# Output of a DFT surrogate

glassy (Ga$_2$O$_3$)$_{0.302}$(In$_2$O$_3$)$_{0.248}$(GeO$_2$)$_{0.45}$ by ML-r2SCAN (remark: a learned potential made the glass) → DC dielectric constant 12
orthorhombic BaGa$_4$O$_7$ (Pmn2$_1$), F substituting for O, at the defect's most favorable μ limit by ML-r2SCAN with HSE06 band edges (remark: further charges may be stable) → formation energy (E$_F$ = E$_g$/2) -0.4 eV
CrB$_4$(101) with a TiC(100) overlayer by ML-r2SCAN+rVV10 (remark: this method failed a lab check) → work of separation 2.8 J/m2
orthorhombic Co$_4$Ni$_3$Pt (Pmma) by ML-r2SCAN → formation enthalpy 0.0 eV/atom
hexagonal LaCuNi (P-62m), neutral vacancy on the La sublattice, La-rich chemical potentials by ML-r2SCAN → formation energy 2.5 eV
trigonal Sr$_6$CaMg (P3m1) by ML-r2SCAN → bulk elastic modulus 13 GPa
TaIr contact to H-terminated diamond(001) by ML-r2SCAN → interfacial energy γ 2.9 J/m2
amorphous Sb41In19Te40 by ML-r2SCAN with HSE06's shift (remark: a learned potential made the glass; this method failed a lab check) → predicted Tauc-plot optical bandgap 0.3 eV
tetragonal GdNiGa$_3$(110) (I4mm) by ML-r2SCAN → surface energy γ 1.4 J/m2
tetragonal Sc$_2$CoNi(110) (P4/mmm) by ML-r2SCAN → electron work function 3.8 eV
TaPd$_2$ contact to BAs(110) by ML-r2SCAN → interfacial energy γ 1.2 J/m2
ErGe₅Ru₆Au (P4̄m2, #115) by ML-r2SCAN, quasi-harmonic to first order → mean linear thermal expansion coefficient at 300 K from r2SCAN 8 ppm/°C
tetragonal HfNi$_5$Cu$_2$ (I4/mmm) by ML-r2SCAN → formation enthalpy -0.2 eV/atom
LaPd$_3$ contact to GaN(0001) by ML-r2SCAN with HSE06 band edges (remark: this method failed a lab check) → electron barrier height 1.0 eV
glassy Ge$_{32}$Sb$_{14}$Te$_{46}$Se$_8$ (at.%) by ML-r2SCAN with HSE06's shift (remark: a learned potential made the glass; this method failed a lab check) → predicted Tauc-plot optical bandgap 0.5 eV
amorphous La46Ga29Y25 oxynitride with 21% N by ML-r2SCAN (remark: a learned potential made the glass) → E$_{form}$ -2.7 eV/atom
monoclinic zirconium oxide (P2$_1$/c), N substituting for O by ML-HSE06 (remark: further charges may be stable) → donor level (0/+1) above E$_v$ 1.8 eV
CuAlTeSe (I212121) by ML-r2SCAN → formation enthalpy -0.6 eV/atom
ErAu contact to c-BN(001) by ML-r2SCAN → interfacial energy γ 2.4 J/m2
PdCu$_3$ contact to AlGaN$_2$(10-10) by ML-r2SCAN with HSE06 band edges (remark: this method failed a lab check) → electron barrier height 2.3 eV
tetragonal Au$_2$HgBr$_4$ (P-42m) by ML-r2SCAN+rVV10 → effective mass of holes 1.4 mₑ
CoGa(110)/ScAl$_3$C$_3$(0001) Schottky contact by ML-r2SCAN+rVV10 with HSE06 band edges (remark: this method failed a lab check) → electron barrier height 0.9 eV
NaC6O3NH2Br2 (P-1), Na migration by the interstitial mechanism, charge: 1, path: the easiest by ML-r2SCAN+rVV10 on a learned potential's paths → migration barrier 0.3 eV
orthorhombic TiPdO$_4$ (Cmmm) by ML-HSE06 → predicted band-gap energy 1.1 eV